Estimated by a model fitted to DFT

{"compound": "CuZn(110) on top of rutile-structured SnO2(101)", "method": "estimated r2SCAN+rVV10", "remark": "this method failed a lab check: a work of adhesion's change between two substrates", "ideal work of separation [J/m^2]": 1.78}
{"compound": "B2 YAg(110)/half-Heusler ThNiSn(110) stack", "method": "estimated r2SCAN+rVV10", "remark": "this method failed a lab check: work of separation", "ideal work of separation [J/m^2]": 2.26}
{"compound": "cubic BaF2(111)/rhombohedral B(10-11) stack", "method": "estimated r2SCAN+rVV10", "ideal work of separation [J/m^2]": 1.7}
{"compound": "CrB-type TaB(010)/orthorhombic YF3(010) stack", "method": "estimated r2SCAN+rVV10", "remark": "this method failed a lab check: work of separation", "ideal work of separation [J/m^2]": 1.23}